Q: What does ML-r2SCAN give for Li6MgPd8Se7 (#160)?
A: The compression modulus is 76 GPa.

Q: What does ML-DD-RSH-CAM give for V_Se in SbAsSe3 (#14) (remark: further charges may be stable)?
A: The donor level (+1/0) above Ev is 0.6 eV.

Task: estimate the ML-r2SCAN+rVV10 with HSE06 band edges result for copper(001)/barium oxide (110).
Answer: n-type Schottky barrier 0.8 eV

Task: estimate the ML-r2SCAN+rVV10 result for antimony(0001)/molybdenum mononitride (10−10) (remark: this method failed a lab check).
Answer: work of separation W_sep 0.6 J m-2

Task: estimate the ML-r2SCAN+rVV10 result for amorphous Si51P23Ti14Mo12 oxide (remark: a learned potential made the glass).
Answer: mass density 2.8 g/cm^3

Task: estimate the ML-r2SCAN+U result for LuScV2O8 (#119).
Answer: elastic shear modulus 56 GPa

Task: estimate the ML-HSE06+SOC result for GaSb/Cd0.375Mg0.625S0.75Se0.125Te0.125 on In0.625Al0.375As(001) (remark: this method failed a lab check).
Answer: CBO (Cd0.375Mg0.625S0.75Se0.125Te0.125 − GaSb) -0.2 eV

Q: What does ML-r2SCAN+rVV10 give for Tl2ZrO3 (#147)?
A: The predicted VBM–CBM gap is 1.9 eV.

Q: What does ML-RPBE give for the (10-12) surface of Sc3Zr2Sb3 (P63/mcm)?
A: The *OH adsorption energy ΔE from RPBE is -2.3 eV.

Task: estimate the ML-r2SCAN+rVV10 result for amorphous Zn77In10Hf7Mg6 oxide (remark: a learned potential made the glass).
Answer: mass density 6.0 g/cm^3

Q: What does ML-r2SCAN give for Mg2Si3O8 (C2/m) (temperature: 300)?
A: The isotropic average of the lattice thermal conductivity tensor at 300 K without isotopic disorder (phonon Boltzmann equation, r2SCAN meta-GGA) is 20 W/(m K).

Q: What does ML-r2SCAN+rVV10 give for amorphous Si58P23Ti19 oxide (remark: a learned potential made the glass)?
A: The elastic modulus is 61 GPa.

Q: What does an ML model of the study of adsorption in HSE06 (starting from r2SCAN's structures) give for the (0001) surface of Ti2PdNi3 (#194)?
A: The DFT-HSE06 adsorption energy of atomic hydrogen is -0.8 eV.

Task: estimate the ML-r2SCAN+rVV10 with HSE06 band edges result for Te vacancy in K2CdGeTe3Se (Cm) (in the growth that favours it most) (remark: further charges may be stable).
Answer: midgap formation energy 1.3 eV

Q: What does ML-HSE06 give for CuZnGaS3 (P-1)?
A: The optical dielectric constant is 5.9.

Task: estimate the ML-r2SCAN+rVV10 with HSE06 band edges result for Tl(0001) on LaInO3(001) (orthorhombic perovskite structure).
Answer: n-type Schottky barrier 1.5 eV

Task: estimate the ML-r2SCAN+D4 result for the (001) surface of Li4B9S9 (#2).
Answer: VBM depth below vacuum 5.9 eV

Q: What does ML-r2SCAN+rVV10 give for the (101) surface of LiBe2AlS4 (#14)?
A: The surface energy σ is 0.7 J m-2.

Task: estimate the ML-r2SCAN+rVV10 result for copper(001)/B-ended zirconium diboride (0001) (remark: this method failed a lab check).
Answer: work of separation W_sep 4.3 J m-2

Q: What does ML-r2SCAN+rVV10 give for Ac2HfS5 (P63/mmc)?
A: The isotropic average of the lattice thermal conductivity tensor at 300 K without isotopic disorder (phonon Boltzmann equation, r2SCAN meta-GGA) is 2.3 W/(m K).

Task: estimate the ML-r2SCAN result for the (01-12) surface of Li2Ni4BPt (#156).
Answer: surface energy σ 1.7 J m-2

Q: What does ML-r2SCAN give for the interface between Fe3Zr and a-Al2O3 (remark: a learned potential made the glass; this method failed a lab check)?
A: The effective work function is 3.9 eV.

Task: estimate the ML model of the study of adsorption in HSE06 (starting from r2SCAN's structures) result for the (110) surface of Al2SiB2 (#62).
Answer: DFT-HSE06 adsorption energy of atomic oxygen -1.9 eV

Q: What does ML-HSE06 give for Mg3Mn(BF4)8 (#1)?
A: The optical dielectric constant is 1.9.